According to ML-DFT (r2SCAN), W2CuSi (P-3m1) has a formation enthalpy of 0.02 eV per atom.